Machine-learning estimates, not calculations

AlN [P63mc], interstitial Ag with charge 0, wurtzite by ML-HSE06 => energy barrier for diffusion (excluding formation) 0.71 eV
hafnon, HfSiO4, Mo_i carrying total charge +3 by ML-estimated HSE06 => diffusion barrier 1.11 eV
ZrO2, Si(Zr) diffusing via V(Zr), q = -4, tetragonal by ML-estimated HSE06 => energy barrier for diffusion (excluding formation) 3.31 eV
HfO2, interstitial Pd with charge +2, polar orthorhombic by estimated HSE06 => migration barrier 2.26 eV
Y3Al5O12 [Ia-3d], interstitial Fe [+2], garnet by surrogate r2SCAN => hopping barrier for long-range diffusion 0.81 eV
CdTe [F-43m], vacancy-mediated S_Te (V_Te partner) in charge state +1, zinc-blende by surrogate r2SCAN => diffusion barrier 1.66 eV
BN, substitutional Cl on the N sublattice diffusing with a N vacancy with charge +3, zinc-blende by estimated HSE06 => migration barrier 6.93 eV
C [Fd-3m], -1 state of interstitially diffusing Sb, diamond-cubic by estimated HSE06 => diffusion barrier 4.56 eV
orthorhombic YF3, As atom at an interstitial site carrying total charge -1 by surrogate r2SCAN => hopping barrier for long-range diffusion 0.67 eV
GeO2 [P42/mnm], Br atom at an interstitial site [+3], rutile by surrogate r2SCAN => kinetic barrier to long-range diffusion 1.48 eV
SrTiO3, Cl on interstitial sites carrying total charge +3, tetragonal by surrogate r2SCAN => rate-limiting migration barrier 1.52 eV
rock-salt TiC, Sb_Ti–V_Ti complex by ML-r2SCAN => hopping barrier for long-range diffusion 5.13 eV
ZnSe [F-43m], Mo migration by the vacancy mechanism, zinc-blende, on Zn's site, paired with a vacancy of Zn, charge -2 by surrogate r2SCAN => kinetic barrier to long-range diffusion 1.58 eV
Si, Au(Si) diffusing via V(Si) in charge state -1, diamond-cubic by ML-estimated r2SCAN => rate-limiting migration barrier 1.53 eV
InGaAs2, Si_int carrying total charge +4, ordered zinc-blende by surrogate r2SCAN => migration barrier 1.42 eV
ZnTe [F-43m], S_i^0, zinc-blende by surrogate r2SCAN => migration barrier 0.56 eV
Al2O3 [R-3c], Ni hopping via vacancies, corundum, on Al's site, paired with a vacancy of Al, charge -2 by ML-predicted HSE06 => migration barrier 2.46 eV
4H-SiC, vacancy-assisted I on Si sites (with V_Si) in the +1 charge state by estimated r2SCAN => migration barrier 5.55 eV
ZrSiO4 [I41/amd], Sn in interstitial configuration carrying total charge +4, zircon-type by ML-estimated r2SCAN => energy barrier for diffusion (excluding formation) 1.46 eV
TaN [P-6m2], Se migration by the vacancy mechanism, WC-type, on N's site, paired with a vacancy of N by ML-estimated r2SCAN => activation energy for migration 4.59 eV
WSe2 [P63/mmc], Ge migration by the interstitial mechanism, bulk 2H, charge -2 by ML-predicted HSE06 => migration barrier 1.28 eV
β-Si3N4, interstitial Hf atom with charge +1 by ML-r2SCAN => hopping barrier for long-range diffusion 1.01 eV
GaN [P63mc], S migration by the interstitial mechanism, wurtzite, charge +2 by ML-estimated HSE06 => migration barrier 1.43 eV
BeO [P63mc], Pt interstitial, q = 0, wurtzite by surrogate r2SCAN => migration barrier 1.04 eV
BAs [F-43m], interstitially diffusing Pd [0], zinc-blende by ML-estimated HSE06 => migration enthalpy 1.04 eV
rutile TiO2, Cl interstitial in the +3 charge state by estimated r2SCAN => kinetic barrier to long-range diffusion 1.29 eV
MgO [Fm-3m], Co in interstitial configuration in the +2 charge state, rock-salt by estimated r2SCAN => migration barrier 0.6 eV
Y2O3, P atom at an interstitial site, q = -1, bixbyite by surrogate r2SCAN => migration barrier 1.43 eV
LaAlO3 [R-3c], interstitial Ge diffusion, rhombohedral, charge +4 by ML-HSE06 => rate-limiting migration barrier 1.87 eV
Cu2O [Pn-3m], Co migration by the interstitial mechanism, cuprite, charge +1 by ML-predicted r2SCAN => diffusion barrier 0.67 eV
zinc-blende GaSb, Sn_Ga–V_Ga complex with charge -1 by estimated HSE06 => long-range migration barrier 1.8 eV
hexagonal La2O3, Bi in interstitial configuration with charge +1 by ML-r2SCAN => migration barrier 0.84 eV